1. NiCu3 [Pmmm], (001) surface: ML-r²SCAN workfunction 4.7 eV
2. KAs(001) (P2_12_12_1) deposited on GdScO3(100) (Pnma): ML-r2SCAN+rVV10 with HSE06 band edges (remark: 4f levels left out) hole barrier from KAs into GdScO3 3.6 eV
3. NiMn2O4(100) slab [No. 227]: ML-RPBE C adsorption energy (RPBE) 3.8 eV
4. PtP2O6 [No. 53], N_O, in the growth that favours it most: ML-r2SCAN with HSE06 band edges (remark: further charges may be stable) defect formation enthalpy with the Fermi energy at midgap 2.2 eV
5. a-SiO1.22N0.52/In2AsP heterojunction: ML-r2SCAN with hybrid band edges (remark: a learned potential made the glass; this method failed a lab check) conduction band offset (CBO, barrier for electrons) 4.2 eV
6. LiSc3As4(101) slab [No. 139]: ML-r²SCAN workfunction 4.3 eV
7. SrZrO3 [No. 140], neutral V_Sr, Sr-rich: ML-r²SCAN formation enthalpy 9.5 eV
8. La3CuSiS7 [No. 173], Mg_La, in the growth that favours it most: ML-r2SCAN with HSE06 band edges (remark: further charges may be stable) defect formation enthalpy with the Fermi energy at midgap 0.9 eV
9. a-TiO2-HfO2-Nb2O5-SiO2 (molar ratio 54.8:26.9:7.5:10.8): ML-r2SCAN+rVV10 (remark: a learned potential made the glass) density (d) 5.3 g/cm3
10. Na3ReO5 [P-3], (21-30) surface: ML-r²SCAN ionization energy 5.1 eV
11. MgPtBi(110) slab [No. 216]: ML-RPBE N adsorption energy (RPBE) 1.3 eV
12. Ca4V2O [No. 141], neutral Vac_O, O-rich: ML-r²SCAN formation enthalpy 6.6 eV
13. ScCoNiCa [Cm]: ML-r²SCAN shear modulus G 26 GPa
14. Cs3MnO3(01-1) slab [No. 2], from the bulk band edges: ML-r2SCAN+U ionization energy 1.8 eV
15. (SF3)(BF4) [No. 36]: ML-r2SCAN+rVV10 formation energy per atom -2.4 eV atom⁻¹
16. Cd2GeO4 [I-4]: ML-r2SCAN+rVV10 direction-averaged phonon thermal conductivity of the isotopically pure crystal at room temperature from the Boltzmann transport equation with r2SCAN 4 W/m-K